We used a machine-learned model to estimate what the named method would give for every value below; these are not calculations or measurements. Some random noise has been added.

The ML-HSE06 neutral-pair binding energy for a single Br atom replacing Si paired with a single Ag atom replacing Ge at nearest-neighbour distance in SiGe (F-43m) is 2.3 eV.
For the pair binding strength (energy by which the neutral pair lies below its separate neutral constituents) for the Ge_Si substitutional defect and In on a host lattice site side by side in silicon, the ML-HSE06 value is 0.4 eV.
According to ML-HSE06, the total binding energy (neutral cluster relative to all its separate neutral parts, positive if bound) for the vacancy-centred Ga2Te2V cluster in silicon equals 8.39 eV.
For interstitial Cr bound to a cluster of four Ga substituted next to a vacancy in Ge (Fd-3m) (remark: all defects neutral), we find the ML-HSE06 interstitial-to-cluster binding energy to be about 2.4 eV.
The ML-HSE06 functional places the neutral-pair binding energy for the Mn_Si substitutional defect next to the Co_Ge substitutional defect in SiGe, ordered as zinc blende (the real alloy is random) at 1.3 eV.
The ML-HSE06 functional places the neutral-interstitial binding energy for the Na_i defect trapped by the As3V complex in germanium at 1.3 eV.
Result for a vacancy with one Sn and three Ge on neighbouring lattice sites in Si (Fd-3m), ML-HSE06 level, total association energy (energy released when the vacancy and all dopants come together, all species neutral): about 2.8 eV.
Estimated binding energy of the added interstitial for W at an interstitial site attached to the Bi3V complex in silicon (remark: all defects neutral) (ML-HSE06): 1.5 eV.
The attachment energy (one extra neutral interstitial joining a neutral cluster, positive if bound) obtained with ML-HSE06 for the Li interstitial added to the vacancy-dopant cluster AsV in Ge is about 1.93 eV.
The ML-HSE06 data give the neutral binding energy (referenced to the two isolated neutral defects, positive if pairing is favoured) for the nearest-neighbour configuration of Ta occupying one Ge site and Zr substituting for Si in SiGe (F-43m) as 1.9 eV.
What does ML-HSE06 give for the stepwise interstitial binding energy of the defect in germanium made by adding the Ag interstitial to a vacancy with one Mg on neighbouring lattice sites (remark: all defects neutral)? about 2.32 eV.
Checked the ML-HSE06 interstitial detachment energy (cost of moving the added interstitial far from the cluster, all species neutral) for an extra Fe atom between lattice sites attached to the Zn3V cluster in Si (Fd-3m) and got 2.3 eV.
